Surrogate-model predictions

At the surrogate HSE06 level, vacancy-mediated antimony diffusion on the zinc sublattice in zincblende ZnTe (q = +1) shows a migration barrier of 1.68 eV.